* MgCr3O(SbO4)3 (space group P21/m): ML-r2SCAN+U effective mass of electrons 0.67 m_e
* Sr2ZnMgO2Se2 (space group P3m1): ML-r2SCAN effective mass of electrons 0.260 m_e
* Sr6MgH2N3Cl7 (space group P-3m1, trigonal): ML-r2SCAN+rVV10 effective mass of electrons 0.58 m_e
* C13I10Cl2O2 (space group C2/c): ML-r2SCAN+rVV10 effective mass of electrons 2.55 m_e
* CeCuO3 (space group Pnma, orthorhombic): ML-r2SCAN+U effective mass of electrons 6.4 m_e
* CuAs2O6 (space group C2/m, monoclinic): ML-r2SCAN+U effective mass of electrons 4.3 m_e
* Sr5TeS4 (space group C2/m): ML-r2SCAN+rVV10 effective mass of electrons 0.42 m_e
* B2SeS (space group P-3m1, trigonal): ML-r2SCAN+rVV10 effective mass of electrons 0.47 m_e